Source of all values: a machine-learned model estimating the named method's output, not calculations or measurements. Some random noise has been added.

Turning to an interstitial Cl atom at the HfSi2/SiGe(001) interface (remark: an idealized interface), the estimated r2SCAN segregation energy (dopant energy at the best interface site minus that inside the semiconductor) amounts to -4.4 eV.
In estimated HSE06, the binding energy associated with a defect pair in β-Si3N4 with the Pd interstitial next to the P-on-Si substitution (remark: all defects neutral) is 1.62 eV.
Turning to a substitutional Bi atom in the interfacial region of Tm (hcp)/SiGe(110) (remark: an idealized interface), the estimated r2SCAN interfacial dopant segregation energy amounts to -1.9 eV.
Our estimated HSE06 estimate of the neutral-pair binding energy (positive when the pair is more stable than its separate neutral parts) for a pair of adjacent defects in Si (Fd-3m) comprising one W atom in place of a host Si atom and Co at an interstitial site is 2.1 eV.
Estimated neutral complex binding energy for Ti on the Al sublattice and Ge on the Al sublattice side by side in LaAlO3 (R-3c) (estimated HSE06): 0.27 eV.
Here the neutral-pair binding energy (positive when the pair is more stable than its separate neutral parts) for the first-neighbour pair formed by the Cr-on-Hf substitution and the Pd_i defect in polar orthorhombic HfO2 is given by estimated HSE06 as 5.35 eV.
For the interface between Al(111) and tugarinovite-type MoO2(010) containing 13.7 atoms/nm² of O (remark: not checked against measurements), estimated r2SCAN gives the relaxed separation work as about 2.21 J/m².
Checked the estimated r2SCAN+rVV10 relaxed work of adhesion for a film of W(110) on Ta-ended TaN(0001) (tungsten carbide structure) with a sheet density of 1.1e15 H atoms per cm² at the interface (remark: this method has passed no lab check, and failed one on pairs that react) and got 4.0 J/m2.
Estimated r2SCAN | an interface between MoNi4 and Si(111) containing an extra vanadium atom between lattice sites (remark: an idealized interface) | segregation energy | -2.2 eV
The work of separation after relaxation for an overlayer of Ag(111) on Al2O3(0001) (corundum structure) with 0.42 ML of B at the buried interface (remark: not checked against measurements), according to estimated r2SCAN, is about 1.0 J/m2.
We consider vanadium at an interstitial site directly beside Sr occupying one Si site in Si, for which the estimated HSE06 association energy (energy released on pairing, with all species neutral) is 2.31 eV.
Within the estimated HSE06 approximation, the neutral-pair binding energy for a pair of adjacent defects in SiGe (F-43m) comprising one Zr atom in an interstitial position and the In_Si substitutional defect takes the value about 1.4 eV.
Turning to the vacancy-dopant cluster P4V in Ge (Fd-3m) after capturing a single Ni interstitial (remark: all defects neutral), the estimated HSE06 interstitial-to-cluster binding energy amounts to 3.59 eV.
In the case of Y at a site normally held by Al next to one vanadium atom in an interstitial position in wurtzite AlN, the binding energy (energy released when two neutral defects form a neutral pair) from estimated HSE06 is 0.8 eV.
Property: relaxed interfacial work of separation; system: an overlayer of Ag(111) on ZrO2(001) (tetragonal zirconia structure) with 5.4 N atoms per square nanometre at the buried interface (remark: not checked against measurements); estimated r2SCAN value: about 0.2 J/m2.
The estimated r2SCAN prediction for the segregation energy per dopant atom of one Zn atom in place of a host Ge atom placed at the W-on-Ge(001) interface (remark: an idealized interface) is -0.99 eV.
Using estimated HSE06, we find that the pairwise binding energy for the Mo-on-Al substitution adjacent to a single Cl atom replacing O in α-Al2O3 (remark: all defects neutral) is 1.08 eV.
The predicted relaxed separation work for Cr(110) in contact with SiO2(101) (α-cristobalite structure) across an interface containing 1.1e15 F atoms per square centimetre (remark: not checked against measurements), using estimated r2SCAN, is 0.07 J/m2.
